Values estimated by a neural network for possibly hypothetical materials (not calculations)

According to ML-RPBE, a (010)-oriented surface of orthorhombic Hf₂Rh₅Ir (Pbam) has an adsorption energy of O by RPBE of -0.39 eV.
According to an ML model of the study of adsorption in HSE06+D4 (starting from r2SCAN's structures), a (010)-oriented surface of orthorhombic CuGeAsS (Pmm2) has an adsorption energy of C by HSE06+D4 of 4.35 eV.
At the ML-r2SCAN level, a (001)-oriented surface of orthorhombic Zr₂RuB₆ (Pbam) shows an adsorption energy of H by r2SCAN of -0.95 eV.
At the ML model of the study of adsorption in HSE06+D4 (starting from r2SCAN+rVV10's structures) level, a (001)-oriented surface of monoclinic ordered Zr₀.₅Ti₀.₅Al₃Te₄ (C2) shows an adsorption energy of S by HSE06+D4 of -1.39 eV.